Estimated by a model fitted to DFT

| formula | method | work of separation [J/m^2] |
|---|---|---|
| film of Fe(111) on PrMg2(111) | surrogate r2SCAN+rVV10 | 3.08 |
| film of HfIr3(100) on Cu6Sn5(001) | surrogate r2SCAN+rVV10 | 3.85 |